# A fitted model's guesses for materials that may not exist

- GaAs0.5Sb0.5/In0.75Ga0.25P heterojunction grown on InP(110): ML-HSE06 + spin-orbit coupling (remark: this method failed a lab check) valence-band offset (first layer minus the second layer) 0.75 eV
- Al0.9375Ga0.0625As/Al0.3125Ga0.6875P heterojunction grown on GaAs(001): ML-HSE06 + spin-orbit coupling (remark: this method failed a lab check) valence-band offset (first layer minus the second layer) -0.06 eV
- In0.5Ga0.5As0.9375Sb0.0625/AlAs0.0625Sb0.9375 heterojunction grown on InP(001): ML-HSE06 + spin-orbit coupling (remark: this method failed a lab check) valence-band offset (first layer minus the second layer) -0.31 eV
- Al0.6875Ga0.3125P/AlAs0.5625P0.4375 heterojunction grown on GaAs0.1875P0.8125(001): ML-HSE06 + spin-orbit coupling (remark: this method failed a lab check) valence-band offset (first layer minus the second layer) -0.23 eV
- AlSb/In0.6875Ga0.3125As0.4375Sb0.5625 heterojunction grown on GaSb(001): ML-HSE06 + spin-orbit coupling (remark: this method failed a lab check) valence-band offset (first layer minus the second layer) -0.28 eV
- In0.6875Al0.3125P/Si0.53125Ge0.46875 heterojunction grown on GaAs(110): ML-HSE06 + spin-orbit coupling (remark: this method failed a lab check) valence-band offset (first layer minus the second layer) -0.69 eV
- In0.5Al0.1875Ga0.3125As/In0.1875Ga0.8125Sb heterojunction grown on In0.1875Al0.8125Sb(001): ML-HSE06 + spin-orbit coupling (remark: this method failed a lab check) valence-band offset (first layer minus the second layer) -0.41 eV
- Hg0.5Zn0.0625Mg0.4375S0.4375Te0.5625/InP0.1875Sb0.8125 heterojunction grown on GaSb(110): ML-HSE06 + spin-orbit coupling (remark: this method failed a lab check) valence-band offset (first layer minus the second layer) -1.13 eV
- Si0.5Ge0.5/Si0.6875Ge0.3125 heterojunction grown on GaAs(001): ML-HSE06 + spin-orbit coupling (remark: this method failed a lab check) valence-band offset (first layer minus the second layer) 0.10 eV
- Al0.0625Ga0.9375N/Al0.5625Ga0.4375Sb heterojunction grown on GaN(0001): ML-HSE06 + spin-orbit coupling (remark: this method failed a lab check) valence-band offset (first layer minus the second layer) -1.76 eV
- AlSb/In0.25Al0.3125Ga0.4375Sb heterojunction grown on InAs(001): ML-HSE06 + spin-orbit coupling (remark: this method failed a lab check) valence-band offset (first layer minus the second layer) -0.40 eV
- In0.75Ga0.25As0.3125P0.6875/Ge heterojunction grown on GaAs(110): ML-HSE06 + spin-orbit coupling (remark: this method failed a lab check) valence-band offset (first layer minus the second layer) -0.64 eV
- In0.875Ga0.125As0.8125P0.1875/InAs0.8125P0.1875 heterojunction grown on InP(001): ML-HSE06 + spin-orbit coupling (remark: this method failed a lab check) valence-band offset (first layer minus the second layer) -0.04 eV
- GaAs0.5Sb0.5/GaP heterojunction grown on AlP(001): ML-HSE06 + spin-orbit coupling (remark: this method failed a lab check) valence-band offset (first layer minus the second layer) 1.31 eV
- Al0.5625Ga0.4375As0.0625Sb0.9375/Hg0.125Mg0.875S0.5625Se0.4375 on GaSb(110): ML-HSE06 + spin-orbit coupling (remark: this method failed a lab check) valence-band offset (first layer minus the second layer) 1.95 eV
- In0.4375Al0.5625As/In0.1875Al0.5Ga0.3125As heterojunction grown on InP(001): ML-HSE06 + spin-orbit coupling (remark: this method failed a lab check) valence-band offset (first layer minus the second layer) -0.14 eV
- AlAs0.8125Sb0.1875/In0.0625Ga0.9375P heterojunction grown on GaP(001): ML-HSE06 + spin-orbit coupling (remark: this method failed a lab check) valence-band offset (first layer minus the second layer) 0.51 eV
- Hg0.0625Mg0.9375S0.6875Se0.3125/In0.25Al0.75As on AlP0.625Sb0.375(001): ML-HSE06 + spin-orbit coupling (remark: this method failed a lab check) valence-band offset (first layer minus the second layer) -1.66 eV
- Al0.5Ga0.5As0.9375P0.0625/In0.5Al0.5P heterojunction grown on In0.375Ga0.625As(001): ML-HSE06 + spin-orbit coupling (remark: this method failed a lab check) valence-band offset (first layer minus the second layer) 0.46 eV
- AlAs0.375Sb0.625/In0.625Al0.375As heterojunction grown on InP(001): ML-HSE06 + spin-orbit coupling (remark: this method failed a lab check) valence-band offset (first layer minus the second layer) 0.31 eV
- GaAs0.3125Sb0.6875/AlAs0.125Sb0.875 on GaSb(001): ML-HSE06 + spin-orbit coupling (remark: this method failed a lab check) valence-band offset (first layer minus the second layer) 0.46 eV
- Cd0.125Mg0.875S0.9375Se0.0625/Al0.75Ga0.25As on GaP(001): ML-HSE06 + spin-orbit coupling (remark: this method failed a lab check) valence-band offset (first layer minus the second layer) -2.05 eV
- GaAs0.8125P0.1875/Al0.25Ga0.75As0.4375P0.5625 heterojunction grown on InAs(001): ML-HSE06 + spin-orbit coupling (remark: this method failed a lab check) valence-band offset (first layer minus the second layer) 0.20 eV
- Al0.5Ga0.5As0.5625P0.4375/Ge0.9375Sn0.0625 on GaAs(110): ML-HSE06 + spin-orbit coupling (remark: this method failed a lab check) valence-band offset (first layer minus the second layer) -1.21 eV
- InAs0.6875P0.3125/AlP0.375Sb0.625 heterojunction grown on InP(001): ML-HSE06 + spin-orbit coupling (remark: this method failed a lab check) valence-band offset (first layer minus the second layer) -0.05 eV
- AlAs0.75P0.25/In0.4375Al0.25Ga0.3125As0.4375P0.5625 heterojunction grown on AlP(001): ML-HSE06 + spin-orbit coupling (remark: this method failed a lab check) valence-band offset (first layer minus the second layer) -0.39 eV
- Al0.6875Ga0.3125As0.5Sb0.5/In0.8125Ga0.1875P heterojunction grown on InP(001): ML-HSE06 + spin-orbit coupling (remark: this method failed a lab check) valence-band offset (first layer minus the second layer) 0.48 eV
- In0.1875Ga0.8125As0.5625P0.4375/GaAs0.9375P0.0625 on GaAs(001): ML-HSE06 + spin-orbit coupling (remark: this method failed a lab check) valence-band offset (first layer minus the second layer) -0.14 eV
- In0.125Ga0.875As0.25Sb0.75/GaSb heterojunction grown on ZnSe0.0625Te0.9375(110): ML-HSE06 + spin-orbit coupling (remark: this method failed a lab check) valence-band offset (first layer minus the second layer) -0.16 eV
- Al0.125Ga0.875As/In0.5Al0.5As0.5625P0.4375 heterojunction grown on In0.5625Al0.4375P(110): ML-HSE06 + spin-orbit coupling (remark: this method failed a lab check) valence-band offset (first layer minus the second layer) 0.31 eV
- In0.25Ga0.75As0.0625Sb0.9375/In0.75Al0.25As heterojunction grown on GaSb(001): ML-HSE06 + spin-orbit coupling (remark: this method failed a lab check) valence-band offset (first layer minus the second layer) 0.68 eV
- In0.125Al0.875As0.3125Sb0.6875/GaAs0.125Sb0.875 heterojunction grown on GaSb(001): ML-HSE06 + spin-orbit coupling (remark: this method failed a lab check) valence-band offset (first layer minus the second layer) -0.49 eV